Approximate values from a learned model for materials that may not exist (not simulated directly)

ML-DFT (r2SCAN) gives Te₀.₄₉In₀.₃₂As₀.₁₉ glass (remark: a learned potential made the glass) a static dielectric constant of 21.8. ML-DFT (r2SCAN) predicts that Mg₀.₆₁Al₀.₃₁Si₀.₀₈O₁.₂₃ glass (remark: a learned potential made the glass) has a predicted gap with tail states of 3.68 eV. ML-r2SCAN on a learned potential's paths gives diffusion of interstitial manganese in RbTlMn₃Te₄ [Pbam] (ion charge: 1, path: the easiest) an activation energy for migration of 0.69 eV. ML-r2SCAN and r2SCAN+rVV10 predicts that MnI₂ [Pnnm] has a static dielectric constant ε0 of 9.2.